# Estimates from a network trained on simulations for known or invented materials (not first-principles results)

With ML-r2SCAN on a learned potential's paths, we obtain for diffusion of interstitial Li in lithium indium diselenide (space group R-3m) (path: the easiest) a migration barrier of 0.32 eV.

Calculations on V_Re migration in Cs4Re2O9 (space group P2_1) (ion charge: 2, path: the easiest) with ML-r2SCAN on a learned potential's paths yield a migration barrier of 1.70 eV.

Calculations on O migration by the vacancy mechanism in SrLa2O4 (space group Pnma) (charge: -2, path: the easiest) with ML-r2SCAN on a learned potential's paths yield a migration barrier of 0.39 eV.

Calculations on diffusion of interstitial Be in beryllium sulfide (space group F-43m) (ion charge: 2, path: the easiest) with ML-r2SCAN on a learned potential's paths yield a migration barrier of 0.77 eV.

With ML-HSE06 on a learned potential's paths, we obtain for V_N migration in Zn2SnSiN4 (space group I-4) (ion charge: -3, path: the easiest) a migration barrier of 1.80 eV.

With ML-r2SCAN on a learned potential's paths, we obtain for diffusion of interstitial Sr in Sr3InP3 (space group Pnma) (ion charge: 3, path: the easiest) a migration barrier of 0.63 eV.

With ML-HSE06 on a learned potential's paths, we obtain for diffusion of interstitial Pt in KNaPtTe2 (space group Cmc2_1) (path: the easiest) a migration barrier of 0.68 eV.

Calculations on diffusion of interstitial Cd in CdZr2O5 (space group Cmcm) (ion charge: 2, path: the easiest) with ML-r2SCAN on a learned potential's paths yield a migration barrier of 0.69 eV.

Calculations on V_Se migration in K3YBi2Se6 (space group C2/m) (ion charge: -2, path: the easiest) with ML-r2SCAN on a learned potential's paths yield a migration barrier of 1.10 eV.

Calculations on K migration by the interstitial mechanism in K3As6P (space group P41) (charge: 3, path: the easiest) with ML-r2SCAN on a learned potential's paths yield a migration barrier of 0.23 eV.

Calculations on I migration by the vacancy mechanism in SnI2 (space group Pnma) (charge: -1, path: the easiest) with ML-r2SCAN+rVV10 on a learned potential's paths yield a migration barrier of 0.45 eV.

With ML-r2SCAN+rVV10 on a learned potential's paths, we obtain for diffusion of interstitial Zn in defect chalcopyrite zinc indium selenide (ion charge: 2, path: the easiest) a migration barrier of 1.05 eV.

Calculations on diffusion of interstitial Ni in GaNi3 (space group Pm-3m) (path: the easiest) with ML-r2SCAN on a learned potential's paths yield a migration barrier of 0.18 eV.

With ML-r2SCAN+rVV10 on a learned potential's paths, we obtain for diffusion of interstitial Ge in GeSiTeSe3 (space group P1) (ion charge: 2, path: the easiest) a migration barrier of 0.69 eV.

With ML-HSE06 on a learned potential's paths, we obtain for V_O migration in zinc germanate (space group P4_322) (ion charge: -2, path: the easiest) a migration barrier of 1.08 eV.

With ML-r2SCAN on a learned potential's paths, we obtain for V_Al migration in CrAl3 (space group Pm-3m) (path: the easiest) a migration barrier of 0.65 eV.

With ML-r2SCAN on a learned potential's paths, we obtain for Zn migration by the interstitial mechanism in Zn6PtO8 (space group Fm-3m) (charge: 2, path: the easiest) a migration barrier of 0.95 eV.

With ML-HSE06 on a learned potential's paths, we obtain for V_K migration in KGd(CO3)2 (space group C2/c) (ion charge: 1, path: the easiest) a migration barrier of 0.78 eV.

With ML-r2SCAN on a learned potential's paths, we obtain for Sr migration by the interstitial mechanism in RbSrBi (space group Pnma) (charge: 3, path: the easiest) a migration barrier of 0.52 eV.

With ML-HSE06 on a learned potential's paths, we obtain for V_Ag migration in KAgSO4 (space group P31c) (ion charge: 3, path: the easiest) a migration barrier of 0.29 eV.

With ML-r2SCAN on a learned potential's paths, we obtain for V_Zn migration in La7ZnP2 (space group P4/mbm) (path: the easiest) a migration barrier of 1.62 eV.

Calculations on V_Sr migration in BaSrIn4Ge2O12 (space group I-4m2) (ion charge: 3, path: the easiest) with ML-r2SCAN on a learned potential's paths yield a migration barrier of 3.72 eV.

With ML-r2SCAN+rVV10 on a learned potential's paths, we obtain for diffusion of interstitial Cd in cadmium diphosphide (space group P2_1/c) (ion charge: 1, path: the easiest) a migration barrier of 0.32 eV.

With ML-r2SCAN+U on a learned potential's paths, we obtain for Sr migration by the vacancy mechanism in SrTe4O8 (space group Pnma) (charge: 2, path: the easiest) a migration barrier of 1.89 eV.